Approximate values: calculated results with some random noise added.

Note on a defect pair of Be at a substitutional site and N at a substitutional site in C (carbon) (Fd-3m, #227): ε(+/0) − Ev with approximate DFT-r2SCAN is about -0.38 eV.
If you need the ε(-/2-) − Ev for a defect pair of C incorporated on the Si sublattice and O incorporated on the N sublattice in β-silicon nitride, approximate PBE0 gives 5.21 eV.
The value we adopt for the approximate DFT-HSE06 ε(0/-) − Ev of a defect pair of Li incorporated on the Al sublattice and Mg incorporated on the Al sublattice in wurtzite aluminum nitride is 0.77 eV.
Question: For F on O's site next to N on O's site in alpha-Al2O3 (R-3c), what is the ε(2+/+) − Ev in approximate DFT-HSE06? Answer: about 0.90 eV.
For the ε(+/0) − Ev of a defect pair of Sc incorporated on the Hf sublattice and Sc incorporated on the Hf sublattice in ferroelectric orthorhombic hafnium oxide (remark: the host may rearrange around Sc_Hf–Sc_Hf(+1)), approximate PBE0 yields about 0.53 eV.
Property: ε(2-/3-) − Ev; system: a defect pair of B at a substitutional site and Zn at a substitutional site in silicon-I (remark: at or just beyond a band edge in HSE06); approximate DFT-HSE06 value: about 1.57 eV.
For Ge on La's site next to Si on La's site in hexagonal La2O3 (P-3m1), approximate DFT-HSE06 gives the ε(0/2-) − Ev as about 4.34 eV.
The approximate DFT-r2SCAN prediction for the ε(-/2-) − Ev of a defect pair of C incorporated on the O sublattice and Ca incorporated on the Zr sublattice in monoclinic zirconia (P21/c, #14) is about 2.40 eV.
In this work, the ε(0/-) − Ev for Al on Si's site next to Pt on Si's site in diamond cubic Si (Fd-3m) at the approximate DFT-HSE06 level is about 0.2 eV.
With approximate PBE0, the ε(0/-) − Ev for a defect pair of Ca incorporated on the Al sublattice and a N vacancy in wurtzite aluminum nitride (P63mc, #186) is about 5.14 eV.
The approximate DFT-HSE06 value of the ε(5+/3+) − Ev for C on O's site next to Sc on Zr's site in monoclinic ZrO2 (P21/c) (remark: C_O–Sc_Zr(+3) has rearranged away from the named sites) is 2.5 eV.
Based on approximate PBE0, the ε(3+/2+) − Ev for a defect pair of N incorporated on the O sublattice and Ta incorporated on the Hf sublattice in ferroelectric orthorhombic hafnium oxide is estimated at about 1.8 eV.
Based on approximate PBE0, the ε(2+/0) − Ev for As on Ge's site next to As on Ge's site in rutile GeO2 (P42/mnm) is estimated at about 3.15 eV.
